The following values are all machine-learning estimates of the named functional's results, rather than calculations or measurements. Some random noise has been added.

The ML-predicted HSE06 prediction for the neutral binding energy (referenced to the two isolated neutral defects, positive if pairing is favoured) of C occupying one N site immediately neighbouring substitutional Mg on the B site in bulk hexagonal BN is 0.4 eV.
Using ML-predicted HSE06, we find that the binding energy (neutral pair relative to its separate neutral parts, positive if bound) for the 1NN complex of a vacant La site with the Sb_O substitutional defect in hexagonal La2O3 is 4.0 eV.
For one Zn atom in an interstitial position at the junction of Ca and Si(001) (remark: an idealized interface), we find the ML-predicted r2SCAN segregation energy per dopant atom to be about -2.0 eV.
The ML-predicted r2SCAN value of the bulk-to-interface segregation energy for a substitutional Sb atom at the Ru2Si/SiGe(110) interface (remark: an idealized interface) is about -1.2 eV.
The segregation energy (minimum dopant energy over interface sites minus its energy within the semiconductor) that ML-predicted r2SCAN assigns to one vanadium atom in an interstitial position at the ReSi/Si(111) interface (remark: an idealized interface) is about -1.8 eV.
Based on ML-predicted HSE06, the binding energy (cost of moving the two defects far apart, all species neutral) for a single Ca atom replacing Ge directly beside B at an interstitial site in SiGe is estimated at 3.5 eV.
The ML-predicted HSE06 prediction for the neutral-state binding energy of a complex of one Ni atom adsorbed on the sheet and a single O adatom at nearest-neighbour separation in monolayer MoS2 is 0.9 eV.
According to ML-predicted r2SCAN, the segregation energy per atom (most stable interface position minus a position inside the semiconductor) for Mg substituting for Si at the interface between amorphous Al0.5Ca0.5O0.91N0.23 and Si3Ge(001) (remark: an idealized interface; a learned potential made the glass) equals -1.88 eV.
Here the interstitial binding energy (relative to the existing neutral cluster and a distant neutral interstitial, positive if bound) for Pt at an interstitial site added to a cluster of four Mg substituted next to a vacancy in germanium is given by ML-predicted HSE06 as 3.0 eV.
